Surrogate-model predictions

AlSb(111)A with a Sc2C(0001) overlayer by ML-predicted r2SCAN+rVV10 (remark: this method failed a lab check: work of separation) => work of separation (WoS) 2.03 J m-2
Ru(0001)/Si3N4(10−10) (α-silicon nitride type) by ML-predicted r2SCAN+rVV10 (remark: this method failed its lab check) => interfacial cleavage energy 2.8 J m-2
NdS(100) with a TiGa3(112) overlayer by ML-predicted r2SCAN+rVV10 => work of separation (WoS) 1.39 J m-2
Cu2GeTe3(010) with a TaN(10-10) [P-62m] overlayer by ML-predicted r2SCAN+rVV10 => work of separation (WoS) 2.14 J m-2
TiS3(001) with a CoAl(110) overlayer by ML-predicted r2SCAN+rVV10 (remark: this method failed a lab check: work of separation) => work of separation (WoS) 1.46 J m-2
I-42d CuAlSe2(101) on Fm-3m ThO2(111) by ML-predicted r2SCAN+rVV10 => work of separation (WoS) 0.67 J m-2
Rh(111)/ζ-Fe2N-type W2C(111) by ML-predicted r2SCAN+rVV10 (remark: this method has passed no lab check, and failed one on pairs that react) => interfacial cleavage energy 4.45 J m-2
P4/mmm NbIr(101) on I-42d CuBS2(110) by ML-predicted r2SCAN+rVV10 (remark: this method failed a lab check: work of separation) => work of separation (WoS) 1.99 J m-2
V6C5(0001) with a β-Co(100) overlayer by ML-predicted r2SCAN+rVV10 => work of separation (WoS) 5.41 J m-2
ZnO(0001)A with a Ca3GeO(011) overlayer by ML-predicted r2SCAN+rVV10 => work of separation (WoS) 3.2 J m-2
NdHg(110) with a Mo(111) overlayer by ML-predicted r2SCAN+rVV10 => work of separation (WoS) 3 J m-2
Ni(111) with a Pm(0001) overlayer by ML-predicted r2SCAN+rVV10 => work of separation (WoS) 3.61 J m-2